compound & symmetry & system & method & result \\
\hline
zinc tin diphosphide (ZnSnP2) & Pna2_1, orthorhombic & (110)-oriented surface & an ML model of the study of adsorption in HSE06 (starting from r2SCAN's structures) & E_ads(S) from HSE06 -0.13 eV \\
NaLiWO4(112) & P4_122, tetragonal & - & ML-RPBE & RPBE ΔE_ads(*O) 2.95 eV \\
SrSc6ZnSn7Pt3(001) & Cm, monoclinic & - & ML-RPBE & RPBE adsorption energy of OH -1.03 eV \\
Y3AuAl3 & Cmcm & (041) surface & an ML model of the study of adsorption in HSE06+D4 (starting from r2SCAN's structures) & adsorption energy E_ads of OH calculated using HSE06 with the D4 dispersion correction -2.43 eV \\
TiRu4Ga5 & P4/nmm & (001) surface & ML-RPBE & RPBE ΔE_ads(*H) -0.20 eV \\
Ta12W & R-3m & (10-11) surface & an ML model of the study of adsorption in HSE06 (starting from r2SCAN's structures) & E_ads(S) from HSE06 -3.66 eV \\
Ti4CoN2(130) & Cmcm, orthorhombic & - & an ML model of the study of adsorption in HSE06+D4 (starting from r2SCAN's structures) & adsorption energy E_ads of CO calculated using HSE06 with the D4 dispersion correction -2.91 eV \\
La4IrZn3(113) & P4/mmm, tetragonal & - & ML-RPBE & RPBE ΔE_ads(*H) -0.53 eV \\
PrTiN2(10-11) & R-3m, rhombohedral & - & an ML model of the study of adsorption in HSE06+D4 (starting from r2SCAN's structures) & ΔE_H* (HSE06+D4) -1.04 eV \\
Sc2GaP(0001) & P6_3/mmc, hexagonal & - & ML-RPBE & RPBE ΔE_ads(*H) -1.01 eV \\
MnFe3O4(211) & Pm-3n, cubic & - & ML-r²SCAN & r2SCAN Ead(CO) -1.35 eV \\
Au6AlSn & C2/m & (100) surface & ML-r²SCAN & r2SCAN Ead(NH3) -0.74 eV \\
CaCu5Ga(0001) & R-3m, rhombohedral & - & an ML model of the study of adsorption in HSE06+D4 (starting from r2SCAN's structures) & adsorption energy E_ads of NH3 calculated using HSE06 with the D4 dispersion correction -0.93 eV \\
Ti5Ir3 & P4/mmm & (111) surface & ML-r²SCAN & r²SCAN adsorption energy of H -1.07 eV \\
Co2Au9(010) & Cmcm, orthorhombic & - & an ML model of the study of adsorption in HSE06 (starting from r2SCAN's structures) & E_ads(N) from HSE06 2.68 eV \\
Hf2Re7Te9(111) & Cmmm, orthorhombic & - & an ML model of the study of adsorption in HSE06+D4 (starting from r2SCAN's structures) & ΔE_N* (HSE06+D4) -0.04 eV \\
PdGaTe(100) & P2_13, cubic & - & ML-RPBE & RPBE adsorption energy of CH3 0.92 eV \\
NdNi2Sn2(101) & I4/mmm, tetragonal & - & ML-r²SCAN & r2SCAN Ead(CO) -1.94 eV \\
AlO2 & P42/mnm & (100) surface & ML-r²SCAN & r²SCAN adsorption energy of H -0.69 eV \\
thallium metal (Tl) & Cmcm, orthorhombic & (001)-oriented surface & ML-r²SCAN & r²SCAN adsorption energy of H 0.46 eV \\
Cs3K7BaSb4(01-15) & R3m, rhombohedral & - & ML-RPBE & RPBE adsorption energy of HCOO -2.10 eV \\
HfPd6Sb & P4/mmm & (001) surface & ML-BEEF-vdW, on RPBE's structures & ΔE_CH3* (BEEF-vdW) 0.91 eV \\
Sr11Ag2P2Pt8Rh2 & P3m1 & (10-13) surface & ML-RPBE & RPBE adsorption energy of CO -1.76 eV \\
Ca2NiAg(111) & Cmcm, orthorhombic & - & ML-RPBE & RPBE ΔE_ads(*N) -0.50 eV \\
cubic double perovskite Ba2ZnUO6(111) & - & - & ML-RPBE & RPBE ΔE_ads(*H) -0.36 eV \\
GdNi2Ir6Rh3(110) & I-4c2, tetragonal & - & an ML model of the study of adsorption in HSE06+D4 (starting from r2SCAN+rVV10's structures) & adsorption energy E_ads of CO calculated using HSE06 with the D4 dispersion correction -2.71 eV \\
MgRhZnCdSb2 & Cc & (11-1) surface & ML-RPBE & RPBE ΔE_ads(*H) -0.14 eV \\
ScV2Co3(101) & P4/mmm, tetragonal & - & ML-RPBE & RPBE ΔE_ads(*O) -2.33 eV \\
Ba3HfNi4P3Ru2 & Pmmm & (111) surface & ML-r²SCAN & r²SCAN adsorption energy of H -0.86 eV \\
YHf6TaGe16(011) & Cmm2, orthorhombic & - & ML-BEEF-vdW, on RPBE's structures & energy of adsorption Ead of oxygen at the BEEF-vdW level -1.12 eV \\
iridium (Ir) & Fm-3m, cubic & (331)-oriented surface & an ML model of the study of adsorption in HSE06+D4 (starting from r2SCAN's structures) & ΔE_H* (HSE06+D4) -0.75 eV \\
BaMg11Pd(100) & C2/m, monoclinic & - & ML-r²SCAN & r²SCAN adsorption energy of O -2.52 eV \\